Learned estimates of DFT results for possibly hypothetical materials (not first-principles results):

- Ag2Fe2TeS3 (C2), Ni on Fe's site: ML-r2SCAN with HSE06 band edges (remark: further charges may be stable) charge-state transition level (−/0) referenced to the VBM 0.90 eV
- orthorhombic calcium azide (Fddd), H in an interstitial position (H(i)): ML-HSE (remark: further charges may be stable) charge-state transition level (−/0) referenced to the VBM 2.92 eV
- monoclinic Rb3Sb2Cl9 (P2_1/c), Cl vacancy defect (v(Cl)): ML-HSE (remark: further charges may be stable) charge-state transition level (−/0) referenced to the VBM 2.50 eV
- tetragonal CuZn2AlTe4 (I-42m), Cr substitutional on Zn (Cr(Zn)): ML-HSE (remark: further charges may be stable) charge-state transition level (−/0) referenced to the VBM 1.20 eV
- hexagonal calcium titanium oxide (P6_3/mmc), N substitutional on O (N(O)): ML-HSE (remark: further charges may be stable) charge-state transition level (−/0) referenced to the VBM 1.55 eV
- CaFe2O4-type CaCo2O4, F substitutional on O (F(O)): ML-HSE (remark: further charges may be stable) charge-state transition level (−/0) referenced to the VBM 2.95 eV
- tetragonal MgGa2GeN4 (I-42m), Li substitutional on Mg (Li(Mg)): ML-HSE (remark: further charges may be stable) charge-state transition level (−/0) referenced to the VBM 0.72 eV
- orthorhombic Ga5As3Se3 (Pmm2), Se vacancy defect (v(Se)): ML-r2SCAN with HSE06 band edges (remark: further charges may be stable) charge-state transition level (−/0) referenced to the VBM 0.97 eV
- NaAu(IO3)4 (P1), interstitial H: ML-HSE (remark: further charges may be stable) charge-state transition level (−/0) referenced to the VBM 3.00 eV
- cubic In3AlP4 (P-43m), interstitial P (P(i)): ML-r2SCAN with HSE06 band edges (remark: further charges may be stable) charge-state transition level (−/0) referenced to the VBM 1.40 eV
- orthorhombic Ti3Sn7O20 (Cmmm), Mn substitutional on Sn (Mn(Sn)): ML-r2SCAN with HSE06 band edges (remark: further charges may be stable) charge-state transition level (−/0) referenced to the VBM 2.64 eV
- cubic Na6CdCl8 (Fm-3m), O substitutional on Cl (O(Cl)): ML-r2SCAN with HSE06 band edges (remark: further charges may be stable) charge-state transition level (−/0) referenced to the VBM 2.68 eV